Calculated results with some random noise added

monoclinic HfO₂ (P2₁/c), nitrogen substituting for oxygen adjacent to yttrium substituting for hafnium by approximate HSE06 -> binding energy for N(O)′ + Y(Hf)′ → (N(O)–Y(Hf))′′ (positive means attraction) -0.43 eV